Properties predicted by machine learning for materials that may not exist (not first-principles results):

[ML-r²SCAN] Na4Be3(PO4)3Cl (P-43n): effective hole mass = 19.1 m_e